Ga2S3 (P63cm), S vacancy
functional: ML-DD-RSH-CAM
remark: further charges may be stable
transition level above valence band (0/-1): 2.71 eV

SrOHI (No. 62), N_O
functional: ML-DD-RSH-CAM
remark: further charges may be stable
transition level above valence band (0/-1): 3.68 eV

aluminum tin fluoride Al3Sn2F17 (No. 12), Va_F
functional: ML-r2SCAN with HSE06 band edges
remark: further charges may be stable
transition level above valence band (0/-1): 5.59 eV

RbHfF5 (Cmce), Ni on Hf's site
functional: ML-r2SCAN with HSE06 band edges
remark: further charges may be stable
transition level above valence band (0/-1): 2.89 eV

Zn3In2As2Se2S (Imm2), Ag on Zn's site
functional: ML-r2SCAN with HSE06 band edges
remark: further charges may be stable
transition level above valence band (0/-1): 0.20 eV

Mg2SnSiAs4 (I-4), In on Sn's site
functional: ML-HSE
remark: further charges may be stable
transition level above valence band (0/-1): 0.07 eV

Hf2N2O (Cmc21), O vacancy
functional: ML-r²SCAN
remark: further charges may be stable
transition level above valence band (0/-1): 3.27 eV

tin oxide SnO2 (No. 60), Al_Sn
functional: ML-DD-RSH-CAM
remark: further charges may be stable
transition level above valence band (0/-1): 2.39 eV

Zn2Si2As3P (C2), Se on P's site
functional: ML-HSE
remark: further charges may be stable
transition level above valence band (0/-1): 1.74 eV

Ca3AlN3 (P63/m), O on Ca's site
functional: ML-HSE
remark: further charges may be stable
transition level above valence band (0/-1): 1.23 eV

silver magnesium tin sulfide Ag2MgSnS4 (No. 81), Sn_i
functional: ML-r2SCAN with HSE06 band edges
remark: further charges may be stable
transition level above valence band (0/-1): 1.87 eV

barite (BaSO4), N_O
functional: ML-HSE
remark: further charges may be stable
transition level above valence band (0/-1): 2.79 eV

BaSi4O9 (P321), As on Si's site
functional: ML-r2SCAN with HSE06 band edges
remark: further charges may be stable
transition level above valence band (0/-1): 3.85 eV

zinc phosphide ZnP2 (No. 96), Va_P
functional: ML-HSE
remark: further charges may be stable
transition level above valence band (0/-1): 1.23 eV

LiCl·H2O (No. 63), C_O
functional: ML-r2SCAN with HSE06 band edges
remark: further charges may be stable
transition level above valence band (0/-1): 4.45 eV

Ag2SnTeS2 (Imm2), P on S's site
functional: ML-HSE
remark: further charges may be stable
transition level above valence band (0/-1): 0.58 eV

NaBiNiWO6 (P21), W on Na's site
functional: ML-HSE
remark: further charges may be stable
transition level above valence band (0/-1): 3.40 eV

Mg2CdZnS4 (I-42m), Li on Mg's site
functional: ML-r2SCAN with HSE06 band edges
remark: further charges may be stable
transition level above valence band (0/-1): 0.87 eV

KTm3BeAl5P3O21 (P-1), N on O's site
functional: ML-r2SCAN with HSE06 band edges
remark: further charges may be stable; 4f levels left out
transition level above valence band (0/-1): 2.79 eV

potassium palladium fluoride K2PdF6 (No. 225), F_i
functional: ML-HSE
remark: further charges may be stable
transition level above valence band (0/-1): 2.85 eV

BaGe2O5 (No. 64), C_O
functional: ML-r2SCAN with HSE06 band edges
remark: further charges may be stable
transition level above valence band (0/-1): 2.67 eV

Ga3O3N (No. 6), Ga_i
functional: ML-r2SCAN+rVV10 with HSE06 band edges
remark: further charges may be stable
transition level above valence band (0/-1): 3.50 eV

SrSeO3 (P21/m), N on O's site
functional: ML-DD-RSH-CAM
remark: further charges may be stable
transition level above valence band (0/-1): 3.13 eV

Ag2GaBSe4 (I-4), Ag vacancy
functional: ML-r2SCAN with HSE06 band edges
remark: further charges may be stable
transition level above valence band (0/-1): 0.05 eV